# Predictions of a model fitted to DFT for known or invented materials (not calculations)

When AgMnPaS4 (space group Imma) is calculated with ML-PBEsol+U, the ε(0) is 18.3. When HfNi on top of a-HfSiO4 is calculated with ML-r2SCAN (remark: a learned potential made the glass), the ideal work of separation with unrelaxed surfaces is 2.47 J/m². When amorphous Zr73Mo27 oxide is calculated with ML-r2SCAN+rVV10 (remark: a learned potential made the glass), the E-modulus is 107 GPa. When the VSnSb(001) surface (space group Fmmm) is calculated with ML-BEEF-vdW, on RPBE's structures, the O adsorption energy (BEEF-vdW) is -0.70 eV.